Machine-learning estimates, not calculations

According to ML-estimated r2SCAN+rVV10, TaNi₃(100) grown on rhombohedral Ga₂O₃(10-11) (remark: this method failed a lab check: work of separation) has a work of separation of 2.82 J m⁻².

According to ML-estimated r2SCAN+rVV10, LiCl(100) grown on Te(10-10) has a work of separation of 0.22 J m⁻².

At the ML-estimated r2SCAN+rVV10 level, TiTc(110) grown on NdPO₄(010) (remark: this method failed a lab check: work of separation) shows a work of separation of 1.36 J m⁻².

At the ML-estimated r2SCAN+rVV10 level, Pd(001) on TiSi₂(010) (C49 type) (remark: this method has passed no lab check, and failed one on pairs that react) shows a work of separation of 4.52 J m⁻².

According to ML-estimated r2SCAN+rVV10, TbMg(100) grown on FeAl₃Si₂(001) has a work of separation of 3.15 J m⁻².

At the ML-estimated r2SCAN+rVV10 level, Cmcm Nb2B3(010) on I4/mmm Pr2O2Te(101) (remark: this method failed a lab check: work of separation) shows a work of separation of 1.55 J m⁻².

According to ML-estimated r2SCAN+rVV10, KAuO₂(010) grown on InGaAs₂(100) [zincblende (110)] has a work of separation of 0.28 J m⁻².

According to ML-estimated r2SCAN+rVV10, V(110) grown on AlAs(110) (remark: this method failed a lab check: work of separation) has a work of separation of 3.04 J m⁻².

At the ML-estimated r2SCAN+rVV10 level, Fm-3m K2O(111) on R-3m TlSbTe2(0001) shows a work of separation of 0.49 J m⁻².

According to ML-estimated r2SCAN+rVV10, MgTa₂O₆(100) grown on Ca₄Bi₂O(001) has a work of separation of 0.95 J m⁻².

At the ML-estimated r2SCAN+rVV10 level, hexagonal La(0001) grown on RbCaF₃(100) (remark: this method failed a lab check: work of separation) shows a work of separation of 0.64 J m⁻².

At the ML-estimated r2SCAN+rVV10 level, RbLuSe₂(0001) grown on Sr₃SiO(100) shows a work of separation of 0.73 J m⁻².

At the ML-estimated r2SCAN+rVV10 level, ZrTe₂(0001) grown on TaN(10-10) (P-6m2) shows a work of separation of 0.41 J m⁻².

According to ML-estimated r2SCAN+rVV10, HfRu(100) grown on V₃Ge(110) has a work of separation of 5.38 J m⁻².

At the ML-estimated r2SCAN+rVV10 level, I41/amd YSi2(101) on Fm-3m BaO(100) (remark: this method failed a lab check: work of separation) shows a work of separation of 1.37 J m⁻².

According to ML-estimated r2SCAN+rVV10, SrSn(010) grown on BaAg₅(10-10) has a work of separation of 1.14 J m⁻².